Properties predicted by machine learning for possibly hypothetical materials (not calculations):

With ML-r2SCAN+rVV10, we obtain for Fd-3m LaNi2(111) on Pnma SrCaSi(101), fit 3 (remark: this method failed a lab check) a work per unit area to separate the interface into two free surfaces of 1.68 J/m2.

With ML-DFT (r2SCAN), we obtain for monoclinic BaP3Te9 in Cc, #9 a formation energy from the elements of -0.18 eV per atom.

Calculations on Im-3m W(100) on R-3m NaLuS2(0001), coincidence cell 2 with ML-r2SCAN+rVV10 (remark: this method failed a lab check) yield a work per unit area to separate the interface into two free surfaces of 0.66 J/m2.

Calculations on the (121) surface of Y5As4S in I4/m with ML-DFT (r2SCAN) yield a WF of 3.28 eV.

With ML-DFT (r2SCAN), we obtain for tetragonal La2Ir4AuSn3 in P-4m2, #115 a formation energy from the elements of -0.59 eV per atom.

With ML-DFT (r2SCAN), we obtain for tetragonal Mg9Be4Ge6O22 in P42/mcm, #132 a formation energy from the elements of -2.46 eV per atom.

Calculations on a film of crystalline AlNb on ZrO2, with 7 interfacial O atoms per nm² with ML-DFT (r2SCAN) (remark: a learned potential made the glass) yield a work of separation with slabs frozen at the interface geometry of 2.74 J/m2.

With ML-DFT (r2SCAN), we obtain for Ti and Al on each other's sites in Ti2Al3Sb3F in P-6m2 (charge: 0) a defect formation energy E_form of a closely spaced antisite pair of 0.97 eV.

With ML-DD-RSH-CAM, we obtain for Mg-site Li in monoclinic Ba2MgSi2O7 (remark: further charges may be stable) an acceptor level (1-/0) above E_v of 2.69 eV.

Calculations on CoAsTe in P21/c with ML-DFT (r2SCAN) yield an intrinsic resistivity at 300 K of 43.8 micro-ohm cm.

Calculations on a C monovacancy in monoclinic P2(C2O4)Cl2·2H2O in C2/m, #12 with ML-hybrid DFT (HSE06) (remark: further charges may be stable) yield a donor level (0/1+) above E_v of 0.89 eV.

With ML-r2SCAN+U, we obtain for cubic La3TiO6 in Ia-3, #206 a predicted VBM–CBM gap of 1.11 eV.

With ML-r2SCAN+rVV10, we obtain for non-crystalline Si0.52B0.41Ba0.07OxNy (N/(N+O) = 0.2) (remark: a learned potential made the glass) a Young's modulus of elasticity of 61 GPa.

Calculations on the CrO3 bilayer with ML-r2SCAN+rVV10 (remark: this method failed a lab check) yield an energy per unit area required to separate the layers of 0.283 J/m2.

Calculations on Ti6Nb14Al22Ga2Pt7 in P63/mmc with ML-DFT (r2SCAN) yield a formation energy from the elements of -0.69 eV per atom.

With ML-r2SCAN+U, we obtain for orthorhombic Tl6Cr6Ga2Cu4O27 in Pmn21, #31 a hole effective mass m_h* of 9.7 m0.

Calculations on a (114) slab of tetragonal Ca24Hf7O36(CrO4) in I-4m2, #119 with ML-DFT (r2SCAN) yield a surface energy of 1.08 J/m2.

With ML-DFT (r2SCAN), we obtain for the PdCu3/ZnSe(001) contact a specific interfacial energy of 1.01 J/m2.

With ML-DFT (r2SCAN), we obtain for monoclinic Sr3Au2Ga4 in C2/m, #12 a G-modulus of 25.8 GPa.

Calculations on P4/nmm SnO(001) on C2/c Y2SiO5(11-1) with ML-r2SCAN+rVV10 with HSE06 band edges yield a valence-band offset (SnO minus Y2SiO5) of 3.46 eV.

Calculations on the P-3m1 Ta2C(01-11)/P21/c XeF3(11-1) contact with ML-r2SCAN+rVV10 with HSE06 band edges (remark: this method failed a lab check) yield a Φ_Bn of 1.63 eV.

With ML-DFT (r2SCAN), we obtain for a tetragonal Ta4Pd2Pt9Rh9(110) slab in P4/mmm, #123 a WF of 4.87 eV.

Calculations on Li on Ca's site in Ca2ZrTiSi2O10 in P-1 with ML-hybrid DFT (HSE06) (remark: further charges may be stable) yield an acceptor level (1-/0) above E_v of 1.13 eV.

With ML-r2SCAN+rVV10, we obtain for non-crystalline In2O3-GeO2-SnO2 (31.6 mol% GeO2 and 18 mol% SnO2, balance In2O3) (remark: a learned potential made the glass) a Young's modulus of elasticity of 103 GPa.